Estimates, from a fitted model

# ML-estimated formation enthalpy [eV per atom]; ML-estimated shear modulus G [GPa]; ML-estimated bulk modulus [GPa]; ML-estimated thermal conductivity [W/(cm K)]; ML-estimated highest Γ-point phonon frequency [cm-1]
Nd₂Pt: -0.8 20 66 0.0484 140
Gd4Pt2Au3: -1.0 31 102 0.108 160
Rb2As3 (space group Fmmm): -0.47 9 16.4 0.0098 280
La₂C₂O₇: -2.8 39 90 0.0215 1500
CuH₁₈I₂O₉ (space group P2₁/c, no. 14): -0.9 7.9 16.9 0.0138 3600
ScH1.9: -0.70 64 93 0.454 1200
Pr₄P₂Se₃: -2.0 34 64 0.0177 270
Mg(GaH₄)₂: 0.00 7.6 11.8 0.0443 2100
HfBr₄: -1.6 6.7 11.7 0.0090 260
NbCu₂: -0.03 74 170 0.56 250
MgCrSe₄: -0.75 25 52 0.0177 320
SbF₅: -2.3 14 14.2 0.0257 750
BiMo₂PO₁₀: -2.0 34 57 0.0189 1200
TiSiO₄: -3.2 90 173 0.061 1000
La3Fe3O8: -2.8 60 137 0.0349 640
SrCe₂PdO₅: -3.0 60 128 0.0260 640